## stannic fluoride (SnF₄) [Ccce]
ML-r2SCAN+rVV10 shifted to the HSE06 gap results
estimated absorption onset energy minus bandgap: 0.263 eV

## CsAgPuCl₆ (cesium silver plutonium chloride) [P-31c]
ML-r2SCAN+rVV10 shifted to the HSE06 gap results
estimated absorption onset energy minus bandgap: 0.047 eV

## Sr₂OClF [Cmme]
ML-r2SCAN shifted to the HSE06 gap results
estimated absorption onset energy minus bandgap: 0.402 eV

## Al₃Tl₃CrCd₃AgF₂₂ [Imma]
ML-r2SCAN+U shifted to the HSE06 gap results
estimated absorption onset energy minus bandgap: 0.973 eV

## CuSc₂GaO₆ (copper scandium gallium oxide) [C2/m]
ML-r2SCAN+U shifted to the HSE06 gap results
estimated absorption onset energy minus bandgap: 0.181 eV

## Ag₂CdSnSe₃Te [Cm]
ML-r2SCAN+rVV10 shifted to the HSE06 gap results
estimated absorption onset energy minus bandgap: 0.057 eV

## Ra₂CaTe₂F₂ [P-4m2]
ML-r2SCAN+rVV10 shifted to the HSE06 gap results
estimated absorption onset energy minus bandgap: 0.155 eV

## CsLa₆TlF₂₀ (cesium lanthanum thallium fluoride) [Fm-3m]
ML-r2SCAN shifted to the HSE06 gap results
estimated absorption onset energy minus bandgap: 0.144 eV

## Rb₂Au₂NbSe₄ (rubidium gold niobium selenide) [C222]
ML-r2SCAN+rVV10 shifted to the HSE06 gap results
estimated absorption onset energy minus bandgap: 0.324 eV

## Sr₄SF₆ [P2₁2₁2₁]
ML-r2SCAN shifted to the HSE06 gap results
estimated absorption onset energy minus bandgap: 0.085 eV

## Pb₃₅Bi₂Ti₁₁O₇₂ (lead bismuth titanium oxide) [Pm]
ML-r2SCAN shifted to the HSE06 gap results
estimated absorption onset energy minus bandgap: 0.298 eV

## K2NaBr7 [I4/mmm]
ML-r2SCAN+rVV10 shifted to the HSE06 gap results
estimated absorption onset energy minus bandgap: 0.139 eV

## Ca3Mg2Ge2WO12 [I41/acd]
ML-r2SCAN shifted to the HSE06 gap + spin-orbit coupling results
estimated absorption onset energy minus bandgap: 0.124 eV

## K₄GaBi₇H₁₀O₁₃ [C2]
ML-r2SCAN+rVV10 shifted to the HSE06 gap results
estimated absorption onset energy minus bandgap: 0.191 eV

## Cs₆Tb₂Zn₃O₉ (cesium terbium zinc oxide) [R32]
ML-r2SCAN shifted to the HSE06 gap results
remark: 4f levels left out
estimated absorption onset energy minus bandgap: 0.149 eV

## CaSn₂O₂(VO₄)₂ [C2/c]
ML-r2SCAN+U shifted to the HSE06 gap results
estimated absorption onset energy minus bandgap: 0.149 eV